Q: What does ML-r2SCAN+rVV10 give for tetragonal BCu₂Rh₂Zn₂ [I4/mmm]?
A: The compression modulus is 183 GPa.

Q: What does ML-r2SCAN with HSE06 band edges give for Oᵢ in triclinic MoO₆Sn₃ [P1̄] (remark: further charges may be stable)?
A: The ε(+/0) − Ev is 0.43 eV.